monoclinic RhAs$_{2}$ (rhodium diarsenide) (P2$_{1}$/c) by ML-r2SCAN -> distance to the next conduction band 0.02 eV
C8H12B2As4O5 (P21212) by ML-r2SCAN+rVV10 -> distance to the next conduction band 0.01 eV
rhombohedral K$_{3}$NpBi$_{3}$S$_{8}$ (R-3m) by ML-r2SCAN+rVV10 -> distance to the next conduction band 0.08 eV
rhombohedral SrMg$_{9}$Hg$_{7}$Se$_{11}$ (R3m) by ML-r2SCAN+rVV10 -> distance to the next conduction band 0.42 eV
triclinic Rb$_{2}$NaIn$_{10}$GaAs$_{8}$P$_{4}$ (P-1) by ML-r2SCAN+rVV10 -> distance to the next conduction band 0.69 eV
monoclinic Cs$_{4}$Ca$_{2}$BrClF$_{6}$ (P2$_{1}$) by ML-r2SCAN+rVV10 -> distance to the next conduction band 0.61 eV
orthorhombic C$_{2}$Na$_{4}$Cl$_{2}$O$_{2}$ (Pma2) by ML-r2SCAN+rVV10 -> distance to the next conduction band 0.16 eV
Li4SnSe3 (Cc) by ML-r2SCAN+rVV10 -> distance to the next conduction band 0.44 eV